These calculated values have been blurred a little, so none is exact.

Note on the Au_Si–Mnᵢ pair in silicon: pair binding energy ((Au_Si–Mnᵢ)′ formed from Au_Si′ + Mnᵢ×, > 0 is attractive) with approximate HSE06 is about 1.66 eV.
Property: GB segregation energy at the energetically preferred site; system: Hg in the Co matrix (T = 400 K); approximate r2SCAN value: -1.49 eV.
Within the approximate HSE06 + SOC approximation, the ΔE_c (second layer relative to the first layer) for the AlAs/Al₀.₄₃₇₅Ga₀.₅₆₂₅As heterojunction (substrate: Al₀.₄₃₇₅Ga₀.₅₆₂₅As(001)) takes the value about 0.2 eV.
Evaluating the energy of vacancy formation for Ru migration by the vacancy mechanism in Nb (Im-3m, bcc, on Nb's site, paired with a vacancy of Nb) with approximate r2SCAN gives 2.3 eV.
The activation energy for diffusion obtained with approximate r2SCAN for In migration by the vacancy mechanism in Cu (Fm-3m, fcc, on Cu's site, paired with a vacancy of Cu) is 1.36 eV.
Result for In0.3125Ga0.6875As/Al0.375Ga0.625As0.9375P0.0625 on GaAs(001), approximate HSE06 + SOC level, ΔE_c (second layer relative to the first layer): 0.51 eV.
[approximate r2SCAN] The pair binding energy ((C_Si–Zr_Si)′ formed from C_Si× + Zr_Si′, > 0 is attractive) for the C_Si–Zr_Si pair in α-quartz silicon dioxide is 2.07 eV.
Checked the approximate HSE06 + SOC change in electron barrier height (ΔΦ_B,n) for the As-for-Si substitution at plane 4, site 1 (4-fold coordinated by Si) in a-Ti₀.₅₀Si₀.₅₀-on-Si contact sample 11 and got about -0.44 eV.
Turning to the Ga_Si–Fᵢ pair in 4H-silicon carbide (P6₃mc, No. 186), the approximate r2SCAN metastable (0/-) defect level above the top of the valence band amounts to about 1.2 eV.
Based on approximate r2SCAN (Ansatz, on VASP's structure), the ΔE_seg (bulk reference) for the arsenic dopant replacing silicon at site 4 of plane 2, next to 1 Ni, 2 Ge and 2 Si atoms, at the interface between Si₀.₅Ge₀.₅ and amorphous Ni₀.₅₀(Si,Ge)0.50 (sample 4) is estimated at -1.03 eV.
System: Pt migration by the interstitial mechanism in ZnO (P63mc, wurtzite, charge +1, unpaired electrons: 1); functional: approximate r2SCAN; migration barrier in the (0 0 1) plane: 0.8 eV.
We consider R3m InSe(0001) on I4/mmm Ba4As2O(001), for which the approximate r2SCAN+rVV10 with HSE06 band edges ΔE_c (film relative to the substrate) is -0.6 eV.
Turning to the amorphous Ti₀.₅₀(Si,Ge)0.50 contact to Si₀.₅Ge₀.₅ with Se substituted for Ge at film site 11 (neighbours: 4 Ti, wide sample 9), the approximate r2SCAN (VASP, relaxed) ΔE_seg (bulk reference) amounts to about -3.03 eV.
The migration barrier in all three dimensions obtained with approximate r2SCAN for vacancy-assisted diffusion of substitutional Cr on Ta sites in cubic tantalum metal (Im3̄m, No. 229, bcc) is 1.07 eV.
Within approximate HSE06 + SOC, the ΔE_c (second layer relative to the first layer) for the GaSb/In₀.₈₇₅Al₀.₁₂₅As₀.₇₅Sb₀.₂₅ heterojunction (substrate: GaSb(001)) comes to -0.6 eV.
Applied to hexagonal MoSe₂ (0001) with a chalcopyrite CuAlTe₂ (110) overlayer, approximate r2SCAN+rVV10 with HSE06 band edges gives the ΔE_c (film relative to the substrate) as 0.7 eV.
Modelling the C_N–Ga_Al pair in aluminum nitride with approximate r2SCAN, one finds that the lowest obtained energy ΔE_min at 3.64 Å defect spacing and charge -1, measured from the closest-pair configuration is 0.13 eV.
The approximate HSE06 pair binding energy (neutral pair from neutral constituents, > 0 is attractive) for the N_Se–Ta_W pair in 2H-tungsten diselenide is 0.5 eV.
